- In0.5Al0.5Sb/In0.5Al0.5As0.25Sb0.75 heterojunction on GaAs0.5Sb0.5(110): ML-HSE06+SOC (remark: this method failed a lab check) conduction band discontinuity ΔEc (positive if higher in In0.5Al0.5As0.25Sb0.75) 0.05 eV